| Compound | Symmetry | Functional | Real part of the refractive index |
|---|---|---|---|
| MnZrO4 | Cmmm | ML-HSE | 2.44 |
| C17H14N2O4 | P-1, triclinic | ML-r²SCAN | 1.76 |
| Y2CuGe4O12 | P-1 | ML-HSE | 1.77 |
| AgBiTe2 | I-42d | ML-HSEsol, of the electrons alone, at long wavelengths | 3.76 |
| InO6PtTa | P-31c, trigonal | ML-HSE | 2.27 |
| Li12O13PRe | Pbam, orthorhombic | ML-r2SCAN+U and HSE06 | 1.76 |
| F6NaU | I-42d, tetragonal | ML-HSE | 1.460 |
| BiCl12K2Pb2Sc | Cm, monoclinic | ML-HSEsol, of the electrons alone, at long wavelengths | 1.80 |